Note: every value here is a machine-learned estimate of the named method's result; none was calculated or measured. Some random noise has been added.

Turning to the Y–Zr complex (YSi–ZrGe) in zincblende Si<sub>0.5</sub>Ge<sub>0.5</sub> (alloy with ordered site occupancy), the ML-HSE06 hybrid DFT E<sub>bind</sub> for neutral defects (positive means attraction) amounts to about 2.84 eV.
If you need the interstitial detachment energy (cost of moving the added interstitial far from the cluster, all species neutral) for the complex formed when a single B interstitial joins a vacancy decorated with one S on adjacent substitutional sites in Si-I, ML-HSE06 hybrid DFT gives 5.6 eV.
System: a Bi substitutional next to an Ag substitutional (BiSi–AgSi) in Si; functional: ML-HSE06 hybrid DFT; E_b (neutral pair from neutral constituents, > 0 is attractive): 1.49 eV.
ML-HSE06 hybrid DFT predicts the stepwise interstitial binding energy for the Nb_i defect held at a vacant site bordered by one Se in substitutional positions in diamond-cubic Ge (Fd-3m) (remark: all defects neutral) to be 2.5 eV.
The ML-HSE06 hybrid DFT functional places the binding energy (positive if they attract) (between neutral defects) for C on Ge's site next to interstitial Zr in zinc-blende SiGe (F-43m, an ordered alloy) at 0.2 eV.
The ML-HSE06 hybrid DFT number for the interstitial binding energy (relative to the existing neutral cluster and a distant neutral interstitial, positive if bound) of one O atom in an interstitial position bound to a vacancy whose nearest neighbours include two Be in diamond cubic Si (Fd-3m) is about 2.8 eV.
For a vacancy whose nearest neighbours include two S and one Se in diamond cubic silicon (#227), the total association energy (energy released when the vacancy and all dopants come together, all species neutral) at the ML-HSE06 hybrid DFT level of theory is about 8.13 eV.
When a cluster of two Se substituted next to a vacancy in diamond-cubic Ge (Fd-3m) with an extra Cu atom between lattice sites attached is treated with ML-HSE06 hybrid DFT, the neutral-interstitial binding energy is 2.74 eV.
For reference, the ML-HSE06 hybrid DFT incremental interstitial binding energy for the Au_i defect trapped by a vacancy whose nearest neighbours include two Ga in diamond-cubic Ge (Fd-3m) (remark: all defects neutral) is 4.3 eV.
System: F on Ge's site next to Re on Ge's site in zinc-blende SiGe (F-43m, an ordered alloy); functional: ML-HSE06 hybrid DFT; complex binding energy for neutral defects (energy released on pairing): 1.1 eV.
In this work, the E_bind for neutral defects (energy cost of separating the pair) for Ga on Si's site next to Sr on Si's site in diamond cubic Si (Fd-3m) at the ML-HSE06 hybrid DFT level is about 1.10 eV.
The short answer is that the ML-HSE06 hybrid DFT sequential binding energy (energy with which the preformed neutral cluster holds one further neutral interstitial) for a single Zn interstitial held at a complex of one vacancy and one Ga on adjoining lattice sites in diamond-cubic Ge (Fd-3m) is 4.3 eV.
[ML-HSE06 hybrid DFT] The binding energy Eb for neutral defects (positive if bound) for the complex formed by C in an interstitial position and Si-site vanadium in zincblende SiGe (ordered alloy structure) is 2.7 eV.
Within ML-HSE06 hybrid DFT, the pairing energy for neutral defects (positive = bound) for the Pd–In complex (Pd_i–In_Si) in diamond cubic Si (Fd-3m, #227) comes to 1.3 eV.
Applied to the dopant-decorated vacancy Bi2V in α-Ge with interstitial Li attached, ML-HSE06 hybrid DFT gives the capture energy (drop in energy on adding one neutral interstitial to the neutral cluster) as about 0.8 eV.
Turning to the nitrogen-platinum pair (NSi–PtGe) in zinc blende SiGe (an ordered alloy), the ML-HSE06 hybrid DFT binding energy (positive if they attract) (between neutral defects) amounts to 1.6 eV.
If you need the binding energy of the complex for neutral pair from neutral constituents (isolated defects minus complex) for a Re_Si-Au_i pair in zincblende SiGe (compositionally ordered alloy), ML-HSE06 hybrid DFT gives 1.09 eV.
Modelling the (Sb_Si + S_i) complex in diamond cubic silicon with ML-HSE06 hybrid DFT, one finds that the complex binding energy (neutral pair from neutral constituents, energy cost of separating the pair) is about 1.1 eV.
